BaSnTeO6(10-11) slab (#163)
functional: ML-r²SCAN+U
E_surf: 0.93 J/m²

SrLuAgTe3 (#63)
functional: ML-r²SCAN and r²SCAN+rVV10
total (electronic + ionic) dielectric constant: 16.6

Ba2BiTlO6 (P-1)
functional: ML-r²SCAN
effective mass of electrons: 0.246 m₀

CuTe(001)/hexagonal Si3N4(10-10)
functional: ML-r²SCAN+rVV10 with HSE06 band edges
remark: this method failed a lab check
n-type barrier height: 4.23 eV

Cu3Mn4ThS12 (Pmm2)
functional: ML-r²SCAN+U
bulk elastic modulus: 78 GPa

YCo2Si (Pnma), Co and Si on each other's sites, charge: 0
functional: ML-r²SCAN
antisite pair formation energy (nearby sites): 1.38 eV

Y3Au2/Ge(110) Schottky contact
functional: ML-r²SCAN
interface energy: -1.07 J/m²

HfSc2Ni3F16 (P1)
functional: ML-HSE06
predicted VBM–CBM gap: 6.35 eV

Cd3Pd3PtO8 (#225)
functional: ML-r²SCAN
remark: without LO-TO splitting
top zone-centre optical mode: 635 cm^-1

Re4SnOsWC2 (#36)
functional: ML-PBEsol
predicted VBM–CBM gap: 0.00 eV

Zr14Zn5Ga5 (#160)
functional: ML-r²SCAN
bulk elastic modulus: 109 GPa

SrHf0.5Ti0.5O3/BiAl0.25Y0.75O3 heterostructure, coherently strained to (001)-oriented SrSnO3
functional: an ML model of a dielectric-dependent hybrid+SOC
remark: this method failed a lab check
conduction band offset (BiAl0.25Y0.75O3 relative to SrHf0.5Ti0.5O3): 0.01 eV

Mg3Nb electrode on amorphous HfO2
functional: ML-r²SCAN
remark: a learned potential made the glass
W_sep (unrelaxed): 1.86 J/m²

ordered Hf0.5Ti0.5Au(001) slab (#139)
functional: ML-r²SCAN
E_surf: 1.77 J/m²

Tl3NbS4 (#217), Tl diffusing interstitially, ion charge: 1, path: the easiest
functional: ML-r²SCAN+rVV10 on a learned potential's paths
migration energy barrier: 0.06 eV

ordered Hg0.25Zn0.75Se (#215), neutral Hg vacancy, Hg-rich
functional: ML-r²SCAN
energy of formation: 2.22 eV

Al0.25Ga0.75As/In0.1875Al0.8125As0.4375Sb0.5625 on GaAs(110)
functional: ML-HSE06+SOC
remark: this method failed a lab check
conduction band offset (In0.1875Al0.8125As0.4375Sb0.5625 relative to Al0.25Ga0.75As): -0.30 eV

La3Pd2Zn9 (#71)
functional: ML-r²SCAN, quasi-harmonic to first order
r2SCAN-calculated average linear thermal expansivity at T = 300 K: 17.2 ppm/K

GaAs0.875P0.125/AlP heterostructure, coherently strained to (110)-oriented GaP
functional: ML-HSE06+SOC
remark: this method failed a lab check
valence band offset (GaAs0.875P0.125 relative to AlP): 1.31 eV

BaZn3Se4 (#121), Ba_Zn + Zn_Ba antisite pair, charge: 0
functional: ML-r²SCAN
antisite pair formation energy (nearby sites): 2.39 eV

β-AlIn0.25Ga0.75O3/β-Ga2O3 heterostructure, coherently strained to (−201)-oriented β-Al0.75Ga1.25O3
functional: an ML model of a dielectric-dependent hybrid+SOC
remark: this method failed a lab check
conduction band offset (β-Ga2O3 relative to β-AlIn0.25Ga0.75O3): -0.61 eV

BaZrCdCuSnS5 (P-1), temperature: 300
functional: ML-r²SCAN+rVV10
directionally averaged lattice thermal conductivity κl at 300 K for a monoisotopic composition (Peierls–Boltzmann equation, r2SCAN): 0.78 W/m-K

Li5AsO (Pna21)
functional: ML-r²SCAN+rVV10
ΔHf: -1.27 eV atom⁻¹

HfSn/GaAs(110) Schottky contact
functional: ML-r²SCAN
interface energy: 0.27 J/m²

InN (#186), N vacancy
functional: ML-HSE06
remark: further charges may be stable
ε(0/+) − Ev: 0.63 eV

BPo (#166), temperature: 300
functional: ML-r²SCAN+rVV10
directionally averaged lattice thermal conductivity κl at 300 K for a monoisotopic composition (Peierls–Boltzmann equation, r2SCAN): 54 W/m-K

Mn6Ni6ClF23 (#11)
functional: ML-r²SCAN+U
remark: without LO-TO splitting
top zone-centre optical mode: 525 cm^-1

Y15Ti7Se15 (#5)
functional: ML-r²SCAN
modulus of elasticity in shear: 47.4 GPa

Y3RuAl3Ge2 (#189)
functional: ML-r²SCAN
predicted VBM–CBM gap: 0.00 eV

NbB2/β-Ga2O3(100) Schottky contact
functional: ML-r²SCAN with HSE06 band edges
remark: this method failed a lab check
n-type barrier height: 0.28 eV

K5Ti3F14 (#128)
functional: ML-r²SCAN+U
hole effective mass: 25.2 m₀

amorphous Ta0.8Bi0.2O2.3 on 4H-SiC
functional: ML-r²SCAN with hybrid band edges
remark: a learned potential made the glass; this method failed a lab check
conduction band offset (Ta0.8Bi0.2O2.3 relative to 4H-SiC): 0.25 eV